- orthorhombic AgGa (Pnma): ML-r2SCAN (remark: without LO-TO splitting) top zone-centre optical mode 198 cm-1
- monoclinic BiInS3 (P21/m): ML-r²SCAN+rVV10 (remark: without LO-TO splitting) top zone-centre optical mode 313 cm-1
- monoclinic ordered NiGe0.75Si0.25 (P21/m): ML-r2SCAN (remark: without LO-TO splitting) top zone-centre optical mode 370 cm-1
- orthorhombic TcHg2GeF10 (Ima2): ML-r²SCAN+rVV10 (remark: without LO-TO splitting) top zone-centre optical mode 698 cm-1